Machine-learning estimates, not calculations

crystal & theory & remark & result \\
\hline
hexagonal PtSb(10$\bar{1}$1) on tetragonal SrAu$_{2}$O$_{4}$(112) & estimated r2SCAN+rVV10 & this method failed a lab check: work of separation & work of separation (WoS) 1.95 J m-2 \\
hexagonal TaB$_{2}$(10$\bar{1}$2) on cubic HoHg(110) & estimated r2SCAN+rVV10 & - & work of separation (WoS) 3.16 J m-2 \\
Sr(001)/polar orthorhombic hafnia-type HfO$_{2}$(100) & estimated r2SCAN+rVV10 & this method failed a lab check: a work of adhesion's change between two substrates & interfacial cleavage energy 1.36 J m-2 \\
cubic RuAl(100) on cubic NaI(110) & estimated r2SCAN+rVV10 & this method failed a lab check: work of separation & work of separation (WoS) 1.09 J m-2 \\
C2/m Pt3Si(10-1) on Fd-3m La2Zr2O7(110) & estimated r2SCAN+rVV10 & this method failed a lab check: work of separation & work of separation (WoS) 1.39 J m-2 \\
Pm-3m ThTe(110) on F-43m SiGe(110) & estimated r2SCAN+rVV10 & this method failed a lab check: work of separation & work of separation (WoS) 2.18 J m-2 \\
hexagonal MgTe(11$\bar{2}$0) on cubic RbI(110) & estimated r2SCAN+rVV10 & - & work of separation (WoS) 0.26 J m-2 \\
rhombohedral RbSmS$_{2}$(10$\bar{1}$4) on hexagonal SrAgP(10$\bar{1}$0) & estimated r2SCAN+rVV10 & - & work of separation (WoS) 0.69 J m-2 \\
cubic LaSn$_{3}$(111) on rhombohedral RbHoS$_{2}$(0001) & estimated r2SCAN+rVV10 & this method failed a lab check: work of separation & work of separation (WoS) 0.24 J m-2 \\
rhombohedral LaCuO$_{3}$(11$\bar{2}$0) on tetragonal HfSiO$_{4}$(101) & estimated r2SCAN+rVV10 & this method failed a lab check: work of separation & work of separation (WoS) 1.41 J m-2 \\
Pnma CaSnO3(010) on Pm-3m KMgH3(110) & estimated r2SCAN+rVV10 & - & work of separation (WoS) 1.59 J m-2 \\
P63/mmc Zn(0001) on P4/mmm TiAlN2(001) [rock salt (100)] & estimated r2SCAN+rVV10 & - & work of separation (WoS) 1.58 J m-2 \\